ML-r2SCAN gives ScRuPtGe (space group P6$_{3}$mc) an interband contribution to ε$_{2}$ at 5 eV of 10.8.
ML-r2SCAN gives AgPd$_{5}$Ga$_{2}$ (space group Immm) an interband contribution to ε$_{2}$ at 5 eV of 5.43.
ML-r2SCAN gives Sc$_{3}$ZnAl$_{3}$Si$_{2}$ (space group P$\bar{6}$2m) an interband contribution to ε$_{2}$ at 5 eV of 9.4.
ML-r2SCAN predicts that Mo4GaC3 (space group P63/mmc) has an interband contribution to ε$_{2}$ at 5 eV of 12.9.
ML-r2SCAN+rVV10 predicts that ZnN (space group P$\bar{3}$m1) has an interband contribution to ε$_{2}$ at 5 eV of 5.02.
ML-r2SCAN+rVV10 gives SiAs$_{3}$Sb$_{4}$ (space group Amm2) an interband contribution to ε$_{2}$ at 5 eV of 5.79.
ML-r2SCAN predicts that CaNi3Ge2 (space group P63/mmc) has an interband contribution to ε$_{2}$ at 5 eV of 7.11.
ML-r2SCAN+rVV10 predicts that Sr$_{2}$Pt$_{4}$AgBi$_{3}$ (space group P$\bar{4}$m2) has an interband contribution to ε$_{2}$ at 5 eV of 6.61.
ML-r2SCAN gives Mg$_{2}$RhLi$_{2}$ (space group C2/m) an interband contribution to ε$_{2}$ at 5 eV of 2.61.
ML-r2SCAN predicts that Na2Ni3B6 (space group Cmmm) has an interband contribution to ε$_{2}$ at 5 eV of 4.33.
ML-r2SCAN predicts that Ba$_{2}$Au$_{3}$Ga$_{6}$ (space group P$\bar{6}$2m) has an interband contribution to ε$_{2}$ at 5 eV of 5.05.
ML-r2SCAN gives Sc$_{3}$RhGa$_{2}$ (space group Cmmm) an interband contribution to ε$_{2}$ at 5 eV of 10.1.
ML-r2SCAN predicts that Sc$_{3}$GaCN (space group P$\bar{3}$m1) has an interband contribution to ε$_{2}$ at 5 eV of 7.14.
ML-r2SCAN gives Ba$_{2}$MoN$_{3}$ (space group Immm) an interband contribution to ε$_{2}$ at 5 eV of 5.57.
ML-r2SCAN gives Zr$_{5}$InPt$_{4}$ (space group P4/mmm) an interband contribution to ε$_{2}$ at 5 eV of 13.3.
ML-r2SCAN gives Mg12V2Cr4Pt9 (space group Cm) an interband contribution to ε$_{2}$ at 5 eV of 6.11.
ML-r2SCAN+rVV10 predicts that SrAgBi (space group P6$_{3}$/mmc) has an interband contribution to ε$_{2}$ at 5 eV of 5.61.
ML-r2SCAN gives LaAl4Ni3MoOs (space group P42/nnm) an interband contribution to ε$_{2}$ at 5 eV of 8.21.
ML-r2SCAN gives Y$_{2}$NiAsS$_{2}$ (space group R$\bar{3}$c) an interband contribution to ε$_{2}$ at 5 eV of 6.74.
ML-r2SCAN predicts that Ru2TiAl (space group Fm-3m) has an interband contribution to ε$_{2}$ at 5 eV of 11.4.
ML-r2SCAN predicts that Co2AlSi3 (space group P4mm) has an interband contribution to ε$_{2}$ at 5 eV of 15.1.
ML-r2SCAN predicts that NdFe4Cu8 (space group I4/mmm) has an interband contribution to ε$_{2}$ at 5 eV of 6.59.
ML-r2SCAN predicts that Sc12Mn6Bi9BSe5 (space group I4/mmm) has an interband contribution to ε$_{2}$ at 5 eV of 8.9.
ML-r2SCAN gives V$_{3}$Mg$_{4}$Au (space group Pmmm) an interband contribution to ε$_{2}$ at 5 eV of 5.45.
ML-r2SCAN predicts that Mg$_{3}$Zn$_{9}$Cu$_{2}$ (space group Immm) has an interband contribution to ε$_{2}$ at 5 eV of 2.72.
ML-r2SCAN predicts that Fe$_{6}$Zn$_{5}$Te (space group Immm) has an interband contribution to ε$_{2}$ at 5 eV of 8.20.
ML-r2SCAN+rVV10 predicts that Ho4NTe3 (space group I4/mmm) has an interband contribution to ε$_{2}$ at 5 eV of 9.5.
ML-r2SCAN predicts that Y$_{2}$Cu$_{2}$Sn$_{3}$ (space group Cmcm) has an interband contribution to ε$_{2}$ at 5 eV of 8.35.
ML-r2SCAN predicts that Y$_{3}$Ge$_{5}$ (space group Cmcm) has an interband contribution to ε$_{2}$ at 5 eV of 9.1.
ML-r2SCAN gives Sr$_{3}$LaZn$_{4}$ (space group P4/mmm) an interband contribution to ε$_{2}$ at 5 eV of 4.08.
ML-r2SCAN predicts that PdAuPt6 (space group P4/mmm) has an interband contribution to ε$_{2}$ at 5 eV of 4.54.
ML-r2SCAN predicts that SrIrRuAl$_{5}$ (space group Imm2) has an interband contribution to ε$_{2}$ at 5 eV of 6.71.